# ML estimates for known or invented materials

ML-r2SCAN with HSE06 band edges run on BaLi4Ca15Ge3P8 [Ama2], La on Ba's site, in the growth that favours it most (remark: further charges may be stable) finished: defect formation energy at mid-gap = -0.13 eV
ML-r2SCAN with HSE06 band edges run on α-hafnium tungstate, point defect W_Hf, in the growth regime where the defect forms most readily (remark: further charges may be stable) finished: defect formation energy at mid-gap = 1.07 eV
ML-r2SCAN+rVV10 with HSE06 band edges run on Ga2CuAsTe2 [I-4m2, #119], point defect Si_Ga, in the growth regime where the defect forms most readily (remark: further charges may be stable) finished: defect formation energy at mid-gap = 0.80 eV
ML-r2SCAN with HSE06 band edges run on GaSr2GeN [P21/m, #11], point defect Li_Sr, in the growth regime where the defect forms most readily (remark: further charges may be stable) finished: defect formation energy at mid-gap = 1.30 eV
ML-r2SCAN with HSE06 band edges run on Al8As7P [F-43m], S on P's site, in the growth that favours it most (remark: further charges may be stable) finished: defect formation energy at mid-gap = 0.23 eV
ML-r2SCAN with HSE06 band edges run on Mg2Ca2GeSi [P4mm, #99], point defect La_Ca, in the growth regime where the defect forms most readily (remark: further charges may be stable) finished: defect formation energy at mid-gap = 0.19 eV
ML-r2SCAN+rVV10 with HSE06 band edges run on W2MoSe6 [P-6m2], V on W's site, in the growth that favours it most (remark: further charges may be stable) finished: defect formation energy at mid-gap = -0.15 eV
ML-r2SCAN with HSE06 band edges run on pentalithium aluminate [Pbca, #61], point defect Na_Li, in the growth regime where the defect forms most readily (remark: further charges may be stable) finished: defect formation energy at mid-gap = 0.42 eV
ML-r2SCAN with HSE06 band edges run on Zn2MoO4(TeO3) [P21], interstitial Li, in the growth that favours it most (remark: further charges may be stable) finished: defect formation energy at mid-gap = 0.35 eV
ML-r2SCAN with HSE06 band edges run on AgScSe2 [P212121, #19], point defect Ag_Sc, in the growth regime where the defect forms most readily (remark: further charges may be stable) finished: defect formation energy at mid-gap = -0.08 eV
an ML model of the study of a defect (r2SCAN, against HSE06's band edges) run on Zr31PbO64 [P-42m, #111], point defect Zn_i (remark: further charges may be stable) finished: E_form (mid-gap Fermi level, growth conditions favoring the defect) = 1.63 eV
an ML model of the study of a defect (r2SCAN, against HSE06's band edges) run on Zr2ON2 [C2/m, #12], point defect As_N (remark: further charges may be stable) finished: E_form (mid-gap Fermi level, growth conditions favoring the defect) = 3.04 eV
an ML model of the study of a defect (r2SCAN, against HSE06's band edges, with one trapped carrier's self-interaction removed) run on aluminum nitride [P63mc, #186], point defect Ca_Al (remark: further charges may be stable) finished: E_form (mid-gap Fermi level, growth conditions favoring the defect) = 2.31 eV
an ML model of the study of a defect (r2SCAN+rVV10, against HSE06's band edges) run on Sr3BaB8S16 [P222, #16], point defect V_S (remark: further charges may be stable) finished: E_form (mid-gap Fermi level, growth conditions favoring the defect) = 2.70 eV
an ML model of the study of a defect (r2SCAN, against HSE06's band edges) run on AlHg2AgS4 [I-42m, #121], point defect H_i (remark: further charges may be stable) finished: E_form (mid-gap Fermi level, growth conditions favoring the defect) = 0.63 eV
ML-r2SCAN with HSE06 band edges run on NiZnLa2S6 [P21/c, #14], point defect Bi_Ni, in the growth regime where the defect forms most readily (remark: further charges may be stable) finished: defect formation energy at mid-gap = 1.12 eV